Values estimated by a neural network for materials that may not exist (not simulated directly).

[ML-r2SCAN+U] Rb3Ta7Co7Mo2O36 (P212121): formation energy from the elements = -2.3 eV atom⁻¹
[ML-r2SCAN+rVV10] Bi4Sb8Se5S10F6 (Pnma): formation energy from the elements = -0.9 eV atom⁻¹